Within ML-HSE, the (112) tetragonal Ba$_3$Ge$_2$O$_7$ surface (space group No. 115) (from the bulk band edges) is found to have an ionization potential of 6.2 eV. amorphous ScPSe (atomic ratio Sc:P:Se = 24:7:69) was studied in ML-r2SCAN+rVV10 (remark: a learned potential made the glass), where its mass density equals 4.1 g cm⁻³. Within ML-r²SCAN, the (0001) rhombohedral NaPaTe$_2$ surface (space group No. 166) is found to have an E$_{vac}$ − E$_F$ of 1.7 eV. Within ML-r²SCAN, trigonal Ba$_3$PbZr$_2$O$_9$ (space group No. 164) is found to have a bulk modulus B of 146 GPa.